Estimates from a network trained on simulations for real and hypothetical materials (not calculations).

In<sub>11</sub>Sn<sub>4</sub> in P4<sub>2</sub>/mnm by ML-r2SCAN => elastic constant C<sub>33</sub> 49 GPa
Cs6H5F in C2/m by ML-r2SCAN => elastic constant C<sub>33</sub> 22 GPa
RbRaCdBr2F3 in Cm by ML-r2SCAN+rVV10 => elastic constant C<sub>33</sub> 44 GPa
Fe2WGa3 in P63/mmc by ML-r2SCAN => elastic constant C<sub>33</sub> 283 GPa
Sr<sub>2</sub>Ni<sub>4</sub>Sb<sub>3</sub>Si in P-4m2 by ML-r2SCAN => elastic constant C<sub>33</sub> 135 GPa
Zr<sub>3</sub>PdPt<sub>2</sub>Mg<sub>2</sub>Ga in Amm2 by ML-r2SCAN => elastic constant C<sub>33</sub> 191 GPa
Cd<sub>7</sub>Zn in I4/mmm by ML-r2SCAN => elastic constant C<sub>33</sub> 63 GPa
Sr<sub>15</sub>InGaTe<sub>17</sub>Se<sub>3</sub> in Cmce by ML-r2SCAN+rVV10 => elastic constant C<sub>33</sub> 62 GPa
Ag5PbAl6 in C2/m by ML-r2SCAN => elastic constant C<sub>33</sub> 130 GPa
CaAg2In in I-4 by ML-r2SCAN => elastic constant C<sub>33</sub> 76 GPa
La<sub>2</sub>SiRh<sub>4</sub>Nb<sub>3</sub> in P-4m2 by ML-r2SCAN => elastic constant C<sub>33</sub> 195 GPa
Mg<sub>5</sub>Zn<sub>5</sub>Ni<sub>2</sub>Ru<sub>8</sub> in P4/mmm by ML-r2SCAN => elastic constant C<sub>33</sub> 191 GPa
LaGdO<sub>3</sub> in P6<sub>3</sub>cm by ML-r2SCAN => elastic constant C<sub>33</sub> 203 GPa
SrCaAu in P2<sub>1</sub>/c by ML-r2SCAN => elastic constant C<sub>33</sub> 41 GPa
Au<sub>4</sub>Mo<sub>3</sub> in Cm by ML-r2SCAN => elastic constant C<sub>33</sub> 258 GPa
Hf7Ta6V2AgPd12 in R-3m by ML-r2SCAN => elastic constant C<sub>33</sub> 276 GPa
Sr2GeSbN in P21/m by ML-r2SCAN => elastic constant C<sub>33</sub> 76 GPa
W<sub>8</sub>N<sub>5</sub> in R-3m by ML-r2SCAN => elastic constant C<sub>33</sub> 589 GPa
DyPt2Ge2 in P4/nmm, No. 129 by ML-r2SCAN => elastic constant C<sub>33</sub> 191 GPa
ZnNiPdO<sub>4</sub> in Imma by ML-r2SCAN+U => elastic constant C<sub>33</sub> 235 GPa
Ca2Mg3Ni2 in C2/m by ML-r2SCAN => elastic constant C<sub>33</sub> 73 GPa
SiBi2Sb2As2P2 in P2/c by ML-r2SCAN+rVV10 => elastic constant C<sub>33</sub> 57 GPa
Cs<sub>4</sub>Rb<sub>2</sub>Ag<sub>3</sub>Sb<sub>3</sub> in R3 by ML-r2SCAN+rVV10 => elastic constant C<sub>33</sub> 21 GPa
Ga4TeSe3 in P63mc by ML-r2SCAN+rVV10 => elastic constant C<sub>33</sub> 28 GPa
ScCrGa<sub>2</sub>Mo<sub>2</sub>S<sub>6</sub>O<sub>4</sub> in Pc by ML-r2SCAN+rVV10 => elastic constant C<sub>33</sub> 116 GPa
Al<sub>2</sub>O<sub>2</sub>(CN<sub>2</sub>) in P-3m1 by ML-r2SCAN => elastic constant C<sub>33</sub> 375 GPa
Ti<sub>2</sub>TeS<sub>3</sub> in R-3m by ML-r2SCAN => elastic constant C<sub>33</sub> 36 GPa
Cd<sub>2</sub>Ni<sub>2</sub>O<sub>5</sub> in Pbam by ML-r2SCAN+U => elastic constant C<sub>33</sub> 252 GPa
Ba2La3In6 in P-6m2 by ML-r2SCAN => elastic constant C<sub>33</sub> 66 GPa
Sr2Zn2Ag4MoP3 in I-4m2 by ML-r2SCAN => elastic constant C<sub>33</sub> 111 GPa
Mn<sub>5</sub>Pd<sub>4</sub>Sn in P4/mmm by ML-r2SCAN => elastic constant C<sub>33</sub> 163 GPa
La<sub>2</sub>CoSe in Cmcm by ML-r2SCAN => elastic constant C<sub>33</sub> 100 GPa